crystal, symmetry, theory, estimated band gap [eV]
Bi5GaPd4, C2/m, ML-r²SCAN, 0.00
BiInAg4, F-43m, ML-r²SCAN, 0.00
HfTa2ScC4, P2/m, ML-r²SCAN, 0.00
NaLiPuO3, P21/m, ML-r²SCAN, 0.82